Within ML-hybrid DFT (HSE06), SnZnV₂F₄ [P4̄2m] is found to have a predicted band gap of 0.19 eV.
The (100) surface plane of SnRu₃ [Fm3̄m] was studied in ML-DFT (r2SCAN), where its work function equals 4.29 eV.
Within ML-DFT (r2SCAN), a-Fe₆₄Ni₂₄La₁₂ (at.%) (remark: a learned potential made the glass) is found to have a density of 7.52 g/cm³.
Nb₈C₇ [P3̄m1] was studied in ML-DFT (r2SCAN), where its predicted band gap equals 0.00 eV.